# Approximate values from a learned model for materials that may not exist

When K₃PuF₇ in Cm is calculated with ML-r2SCAN meta-GGA, the cohesive energy per atom is 4.56 eV/atom.
When Ba2TiGeP4 in P-1 is calculated with ML-r2SCAN meta-GGA, the cohesive energy per atom is 4.24 eV/atom.
When Y₂Co₂Al in Cmmm is calculated with ML-r2SCAN meta-GGA, the cohesive energy per atom is 4.50 eV/atom.
We ran ML-r2SCAN meta-GGA on Rh3Mn in P63mc and found that its cohesive energy per atom is 5.07 eV/atom.
We ran ML-r2SCAN meta-GGA on Mn₂Ru₃As in P4̄2m and found that its cohesive energy per atom is 4.84 eV/atom.
We ran ML-r2SCAN meta-GGA on GdHo(PO4)2 in I-4m2 and found that its cohesive energy per atom is 6.39 eV/atom.
We ran ML-r2SCAN meta-GGA on Sc2Co5InSi2 in C2/m and found that its cohesive energy per atom is 4.77 eV/atom.
We ran ML-r2SCAN+rVV10 on C₁₄H₆Cl₂O₂ in P1̄ and found that its cohesive energy per atom is 5.51 eV/atom.